Output of a DFT surrogate for known or invented materials (not first-principles results).

## Y3Ni7Al2 (R-3m), (10-17) surface
ML-r2SCAN results
work function Φ: 3.55 eV

## triclinic Ba3TiAg3S3F7 (P-1, #2), neutral vacancy on the Ag sublattice (V_Ag), Ag-rich chemical potentials
ML-r2SCAN results
defect formation energy: 0.64 eV

## In0.375Ga0.625As0.5Sb0.5/CdS0.25Se0.625Te0.125, pseudomorphic on AlP0.125Sb0.875(001)
ML-HSE06 with spin–orbit coupling results
remark: this method failed a lab check
VBO (In0.375Ga0.625As0.5Sb0.5 − CdS0.25Se0.625Te0.125): 1.07 eV

## orthorhombic intermetallic Nd5Ga2Ag2 (Cmce, #64)
ML-PBEsol results
remark: 4f levels left out
predicted E_gap: 0.00 eV